Machine-learning estimates, not calculations

diamond-cubic Ge, As substituting for Ge paired with a Pt atom occupying a Ge site by estimated HSE06 → binding energy (positive if they attract) (between neutral defects) 0.92 eV
wurtzite GaN in P63mc, As on Ga's site next to C on Ga's site by ML-HSE06 → binding energy for all-neutral constituents 1.33 eV